Surrogate-model predictions

HfZrO4 (Pc), F on O's site next to interstitial Mn, an ordered alloy | estimated HSE06 (remark: shallow levels aren't counted) | (5+/4+) thermodynamic transition level above the valence band edge: 1.4 eV
diamond-cubic germanium, complex formed by a Cu interstitial and a Li interstitial (Cu_i–Li_i) | ML-estimated HSE06 (remark: shallow levels aren't counted) | (2+/0) thermodynamic transition level above the valence band edge: 0.64 eV
monoclinic zirconia (P21/c), complex formed by a Ge substitutional on Zr and a Mn interstitial (Ge_Zr–Mn_i) | ML-HSE06 (remark: shallow levels aren't counted) | (-/2-) thermodynamic transition level above the valence band edge: 4.22 eV
tetragonal strontium titanate (I4/mcm), complex formed by a Mg substitutional on Sr and a Mn substitutional on Sr (Mg_Sr–Mn_Sr) | estimated HSE06 (remark: shallow levels aren't counted) | (0/-) thermodynamic transition level above the valence band edge: 2.93 eV
zincite (zinc oxide), complex formed by an Ag substitutional on Zn and a Be substitutional on Zn (Ag_Zn–Be_Zn) | ML-estimated HSE06 (remark: shallow levels aren't counted) | (0/-) thermodynamic transition level above the valence band edge: 1.26 eV
h-boron nitride, copper dopant on a boron site complexed with a sulfur dopant on a nitrogen site | ML-HSE06 (remark: shallow levels aren't counted) | (0/-) thermodynamic transition level above the valence band edge: 2.16 eV
3C-SiC (F-43m), Zn on C's site next to interstitial H | ML-HSE06 (remark: shallow levels aren't counted) | (+/0) thermodynamic transition level above the valence band edge: 0.54 eV
c-silicon, complex formed by B on a lattice site and Pd on a lattice site (B_Si–Pd_Si) | ML-HSE06 (remark: shallow levels aren't counted) | (+/0) thermodynamic transition level above the valence band edge: 0.31 eV
ZB gallium arsenide, complex formed by a Mn substitutional on Ga and a Nb substitutional on Ga (Mn_Ga–Nb_Ga) | surrogate HSE06 (remark: shallow levels aren't counted) | (+/0) thermodynamic transition level above the valence band edge: 0.61 eV
zincblende zinc sulfide, complex formed by a N substitutional on S and a F interstitial (N_S–F_i) | ML-HSE06 (remark: shallow levels aren't counted) | (-/2-) thermodynamic transition level above the valence band edge: 1.38 eV
monoclinic hafnium oxide, complex formed by a La substitutional on Hf and a F interstitial (La_Hf–F_i) | ML-predicted HSE06 (remark: shallow levels aren't counted) | (+/0) thermodynamic transition level above the valence band edge: 0.41 eV
tetragonal HfSiO4 (hafnium silicate) (I41/amd), complex formed by a Sn substitutional on Si and a Co interstitial (Sn_Si–Co_i) | ML-predicted HSE06 (remark: shallow levels aren't counted) | (2+/+) thermodynamic transition level above the valence band edge: 2.89 eV
low quartz (silica), complex formed by a C substitutional on O and a Zn substitutional on Si (C_O–Zn_Si) | ML-HSE06 (remark: shallow levels aren't counted) | (2+/+) thermodynamic transition level above the valence band edge: 2.67 eV
monoclinic InGaZnO4 (IGZO) (P2/m), complex formed by an Al substitutional on In and a Sc substitutional on Ga (Al_In–Sc_Ga), atomically ordered alloy | ML-estimated HSE06 (remark: shallow levels aren't counted) | (+/0) thermodynamic transition level above the valence band edge: 0.1 eV
corundum (alumina), complex formed by a Be substitutional on Al and a Cu interstitial (Be_Al–Cu_i) | ML-estimated HSE06 (remark: shallow levels aren't counted) | (0/2-) thermodynamic transition level above the valence band edge: 7.64 eV
wurtzite aluminum nitride, complex formed by an As substitutional on N and a Be substitutional on Al (As_N–Be_Al) | ML-estimated HSE06 (remark: shallow levels aren't counted) | (0/-) thermodynamic transition level above the valence band edge: 2.29 eV